Within ML-r²SCAN, tetragonal La₂Al₃InNiAgPt₄ (P4/nmm, no. 129) is found to have an Im ε_inter at ħω = 1.5 eV of 18.1.

Within ML-r²SCAN, Zr4Zn2Ge5 (P2/m) is found to have an Im ε_inter at ħω = 1.5 eV of 28.6.

Within ML-r2SCAN+rVV10, monoclinic Y₆GaTe₅ (C2/m, no. 12) is found to have an Im ε_inter at ħω = 1.5 eV of 5.68.

Within ML-r²SCAN, trigonal YScZn₄Ga₂Rh₆ (P3̄, no. 147) is found to have an Im ε_inter at ħω = 1.5 eV of 25.6.

Within ML-r²SCAN, tetragonal Mg₂Ta₇V₂Be₃₂C₂₆ (P4/mmm, no. 123) is found to have an Im ε_inter at ħω = 1.5 eV of 10.3.

cubic Mg₃In₇Cu₈ (Pm3̄m, no. 221) was studied in ML-r²SCAN, where its Im ε_inter at ħω = 1.5 eV equals 33.6.

orthorhombic Pt₂HfSi (Cmcm, no. 63) was studied in ML-r²SCAN, where its Im ε_inter at ħω = 1.5 eV equals 14.7.

orthorhombic Ba₂Rh₃Bi₄ (Fmmm, no. 69) was studied in ML-r²SCAN, where its Im ε_inter at ħω = 1.5 eV equals 22.4.